Output of a DFT surrogate for possibly hypothetical materials.

Compound, Symmetry, Method, Static dielectric constant
Tb6Ti3Ni4O19, P-1, ML-HSE06, 23.3